## RuSb [P2₁3]
ML-r2SCAN results
B0: 166 GPa

## magnesium molybdate [P2/c], Mg vacancy diffusion, ion charge: 2, path: the easiest
ML-r2SCAN on a learned potential's paths results
diffusion energy barrier: 1.6 eV

## Na2Mg2O3 [P21/c]
an ML model of an optimally tuned hybrid with spin-orbit coupling results
estimated bandgap: 6.0 eV

## Al₃Mo on a ZrO₂ substrate
ML-r2SCAN results
remark: a learned potential made the glass
unrelaxed W_sep: 1.9 J/m²